Surrogate-model predictions

Within ML-estimated r2SCAN+rVV10, a trigonal CdAs2O6(10-10)/cubic Rb2Se(110) stack is found to have a work of separation of 0.89 J/m². Within ML-estimated r2SCAN+rVV10, Fm-3m LiCl(100) on P4/nmm LaOCl(001) is found to have a work of separation of 0.21 J/m². Within ML-estimated r2SCAN+rVV10, a cubic HfN(100)/hexagonal Tb(0001) stack is found to have a work of separation of 2.62 J/m². I4/mcm Ir3Si(101) on Fd-3m LuRh2(111) was studied in ML-estimated r2SCAN+rVV10, where its work of separation equals 4.81 J/m². Within ML-estimated r2SCAN+rVV10, a cubic ScSb(100)/CsCl-type NdCd(110) stack is found to have a work of separation of 1.39 J/m². I4/mcm Ir3Si(001) on F-43m BN(100) was studied in ML-estimated r2SCAN+rVV10 (remark: this method failed a lab check: work of separation), where its work of separation equals 4.12 J/m². P6/mmm SrAg5(11-21) on Pmmn RuB2(001) was studied in ML-estimated r2SCAN+rVV10, where its work of separation equals 2.49 J/m². Im-3m Na(111) on Fm-3m HfO2(111) was studied in ML-estimated r2SCAN+rVV10 (remark: this method failed a lab check: work of separation), where its work of separation equals 0.62 J/m². R-3m Pt3Te4(0001) on P6/mmm CoSn(0001) was studied in ML-estimated r2SCAN+rVV10, where its work of separation equals 1.52 J/m². Within ML-estimated r2SCAN+rVV10, Rh(111) on Ta3N5(011) (remark: this method failed its lab check) is found to have a work of separation of 2.1 J/m². I41/amd Sn(110) on Cmcm CaAg(111) was studied in ML-estimated r2SCAN+rVV10, where its work of separation equals 1.57 J/m². a PbFCl-type NdSF(001)/perovskite PrScO3(100) stack was studied in ML-estimated r2SCAN+rVV10, where its work of separation equals 1.03 J/m². an orthorhombic SnS(100)/rhombohedral MgAl2Se4(0001) stack was studied in ML-estimated r2SCAN+rVV10, where its work of separation equals 0.25 J/m². Within ML-estimated r2SCAN+rVV10, R-3m RbLuS2(0001) on I4/mmm Ca4Bi2O(001) is found to have a work of separation of 0.17 J/m². a tetragonal MnAl(001)/hexagonal Ru2B3(10-12) stack was studied in ML-estimated r2SCAN+rVV10, where its work of separation equals 4.62 J/m². a tetragonal MnIr(110)/hexagonal Dy(0001) stack was studied in ML-estimated r2SCAN+rVV10, where its work of separation equals 3.78 J/m². Within ML-estimated r2SCAN+rVV10, a rock-salt TbTe(100)/hexagonal ZrNi3(0001) stack is found to have a work of separation of 2.04 J/m². Within ML-estimated r2SCAN+rVV10, a hexagonal CdSe(11-20)/rhombohedral ZnCO3(10-14) stack is found to have a work of separation of 0.28 J/m². a cubic ScS(100)/TiO2(100) [P42/mnm] stack was studied in ML-estimated r2SCAN+rVV10 (remark: this method failed a lab check: work of separation), where its work of separation equals 1.39 J/m². a cubic TiW(110) [bcc (110)]/Td-TaIrTe4(001) stack was studied in ML-estimated r2SCAN+rVV10, where its work of separation equals 1.62 J/m². a cubic Ca(110)/antifluorite Na2O(110) stack was studied in ML-estimated r2SCAN+rVV10 (remark: this method failed a lab check: work of separation), where its work of separation equals 1.51 J/m². a hexagonal MnSb(10-10)/L12 Ni3Si(100) stack was studied in ML-estimated r2SCAN+rVV10, where its work of separation equals 2.89 J/m². Within ML-estimated r2SCAN+rVV10, a hexagonal SrAg5(11-21)/orthorhombic Cu3Sn(100) stack is found to have a work of separation of 2.04 J/m². Within ML-estimated r2SCAN+rVV10, Pm-3m TbZn(110) on Cmc21 Si2N2O(100) (remark: this method failed a lab check: work of separation) is found to have a work of separation of 3.05 J/m². a hexagonal NbSi2(10-10)/γ-AgI(110) stack was studied in ML-estimated r2SCAN+rVV10 (remark: this method failed a lab check: work of separation), where its work of separation equals 1.33 J/m². a rock-salt InTe(100)/cubic CoAl(110) stack was studied in ML-estimated r2SCAN+rVV10, where its work of separation equals 1.41 J/m². Co(0001) on N-terminated Ta2N(11−21) was studied in ML-estimated r2SCAN+rVV10 (remark: this method has passed no lab check, and failed one on pairs that react), where its work of separation equals 3.13 J/m². an orthorhombic Ir2Si(010)/hcp Er(0001) stack was studied in ML-estimated r2SCAN+rVV10, where its work of separation equals 4.51 J/m². a tetragonal TiAl3(101)/cubic InSb(100) stack was studied in ML-estimated r2SCAN+rVV10 (remark: this method failed a lab check: work of separation), where its work of separation equals 1.95 J/m². P-3m1 Mg3Sb2(0001) on Fd-3m Mg2GeO4(111) was studied in ML-estimated r2SCAN+rVV10, where its work of separation equals 1.87 J/m². Within ML-estimated r2SCAN+rVV10, a fcc Ni(100)/orthorhombic W2C(111) stack is found to have a work of separation of 4.63 J/m². Within ML-estimated r2SCAN+rVV10, Fm-3m Ag(100) on I41md NbAs(103) is found to have a work of separation of 1.7 J/m².